Approximate values from a learned model for materials that may not exist:

We ran ML-HSE06 on interstitial Np in K2Cu2NpSe4 in P-1 (remark: further charges may be stable) and found that its transition level above valence band (+1/0) is 1.2 eV.
We ran ML-HSE06 on an O-on-P substitution (O$_{P}$) in orthorhombic sodium monophosphide (NaP) in No. 19 (remark: further charges may be stable) and found that its transition level above valence band (+1/0) is 0.4 eV.
We ran ML-r2SCAN+rVV10 with HSE06 band edges on a Te-on-Hg antisite defect (Te$_{Hg}$) in tetragonal ordered Hg$_{0.5}$Mg$_{0.5}$Te in No. 115 (remark: further charges may be stable) and found that its transition level above valence band (+1/0) is 0.4 eV.
We ran ML-r2SCAN with HSE06 band edges on Ga on Mg's site in MgSiAsP in Cc (remark: further charges may be stable) and found that its transition level above valence band (+1/0) is 1.8 eV.